Machine-learning estimates, not calculations

## diamond-cubic Ge, migration of the Mo_Ge–V_Ge pair, neutral
ML-r2SCAN results
migration barrier: 1.72 eV

## zincblende GaP, diffusion of interstitial Zr, +4 charge state
ML-predicted r2SCAN results
migration barrier: 2.3 eV

## CaF2 [Fm-3m], Pd migration by the interstitial mechanism, fluorite-type, charge 0
ML-predicted r2SCAN results
migration barrier: 0.72 eV

## rutile GeO₂, diffusion of interstitial Fe, +3 charge state
surrogate r2SCAN results
migration barrier: 0.84 eV

## garnet Y₃Al₅O₁₂, diffusion of interstitial Pd, neutral
ML-HSE06 results
migration barrier: 0.54 eV

## bulk 2H-MoS₂, diffusion of interstitial vanadium, neutral
estimated HSE06 results
migration barrier: 1.29 eV

## 3C-SiC, diffusion of interstitial F, +1 charge state
ML-estimated HSE06 results
migration barrier: 2.79 eV

## diamond-cubic Si, diffusion of interstitial Sb, -1 charge state
ML-predicted r2SCAN results
migration barrier: 0.86 eV